Surrogate-model predictions for possibly hypothetical materials:

compound  symmetry  case  method  remark  result
ZnGaAsS  R3m  Zn–Ga exchange defect, charge: 0  ML-DFT-r2SCAN  -  close anti-site pair energy 0.70 eV
Cs2CO3  P21/c  -  ML-DFT-r2SCAN  -  estimated bandgap energy 4.18 eV
sodium zinc indium sulfide Na₂ZnIn₂S₅  Cm  -  ML-DFT-r2SCAN  -  mean κ_lat at room temperature with no phonon–isotope scattering (r2SCAN phonon BTE) 2.33 W/mK
Ta₃Zn₅Ga₄Co₃Rh₃  Pnnm  point defect Vac_Rh⁰, in the rhodium-rich limit  ML-DFT-r2SCAN  -  formation enthalpy 1.98 eV
CaFe2Si  P63/mmc  -  ML-r2SCAN, quasi-harmonic to first order  -  r²SCAN orientation-averaged coefficient of linear thermal expansion at room temperature 11.4 ×10⁻⁶ K⁻¹
C₆H₁₄Cl₂N₂O₂Zn  P1̄  -  ML-r2SCAN+rVV10  -  conduction-band effective mass 3.8 m_e
Zr-Mo compound ZrMo₅  C2/m  (001) facet  ML-DFT-r2SCAN  -  E_surf 2.92 J m⁻²
niobium tin fluoride Nb₁₁Sn₂F₃₃  P6₃mc  temp. 300 K  ML-DFT-r2SCAN  -  isotope-pure lattice thermal conductivity (LTC) 1.14 W/mK
interface of PbTi₀.₇₅Zr₀.₂₅O₃ with Ba₀.₅Sr₀.₅Hf₀.₂₅Ti₀.₇₅O₃, coherently strained to (001)-oriented PbZr₀.₂₅Ti₀.₇₅O₃  -  -  an ML model of a dielectric-dependent hybrid with spin–orbit coupling  this method failed a lab check  VBO (first layer relative to the second layer) 0.94 eV
Na₅I₄Br  P222₁  -  ML-DFT-HSE06  -  estimated bandgap energy 4.62 eV
amorphous Se-Sb-Te (32 at.% Sb and 31 at.% Te, balance Se)  -  -  ML-r2SCAN+rVV10  a learned potential made the glass  density (d) 5.50 g/cm^3
amorphous S-Se-As (43 at.% Se and 12 at.% As, balance S)  -  -  ML-r2SCAN+rVV10  a learned potential made the glass  energy of formation ΔE_f 0.07 eV/atom
Ti-Cr-In compound Ti₄CrIn₃  P4/mmm  (001) facet  ML-DFT-r2SCAN  -  E_surf 1.50 J m⁻²
Ag with Li in solid solution (800 K)  -  -  ML-DFT-r2SCAN  -  ΔG_seg at grain boundaries -0.09 eV
cobalt tantalum sulfide CoTa₃S₆  P6₃22  (101̄1) facet  ML-RPBE  -  DFT (RPBE) adsorption energy for N* -0.22 eV
interface of Al₀.₂₅In₀.₇₅P with Ga₀.₂₅In₀.₇₅As, coherently strained to (110)-oriented InP  -  -  ML-HSE06 with spin–orbit coupling  this method failed a lab check  VBO (first layer relative to the second layer) -0.60 eV
tungsten iridium silicide WIrSi  Pnma  -  ML-DFT-r2SCAN  -  Drude plasma energy ħΩ_p 2.48 eV
SrSeO₄ (strontium selenate)  I4₁/amd  -  ML-DFT-r2SCAN  -  ΔE_f -1.83 eV/atom
Sc3AgSnS7  P63  (10-10) surface, from the bulk band edges  ML-DFT-r2SCAN  -  valence band maximum below the vacuum level 5.94 eV
Zn₁₀Cd₄TeSe₁₃  Pnn2  -  ML-DFT-r2SCAN  -  clamped-ion dielectric permittivity ε(∞) 6.47
rubidium praseodymium telluride RbPrTe₂  R3̄m  -  ML-r2SCAN+rVV10  4f levels left out  estimated bandgap energy 1.56 eV
RhTe₂ contact on AlGaN₂ (0001̄)  -  -  ML-r2SCAN with HSE06 band edges  this method failed a lab check  Φ_Bn 3.04 eV
interface of Al₀.₆₈₇₅In₀.₃₁₂₅As with Ge, coherently strained to (001)-oriented Ge₀.₉₀₆₂₅Sn₀.₀₉₃₇₅  -  -  ML-HSE06 with spin–orbit coupling  this method failed a lab check  VBO (first layer relative to the second layer) -0.95 eV
amorphous Ta-C-N (29 at.% C and 28 at.% N, balance Ta, 2.322 g/cm3)  -  -  ML-r2SCAN+rVV10  a learned potential made the glass  energy of formation ΔE_f -0.65 eV/atom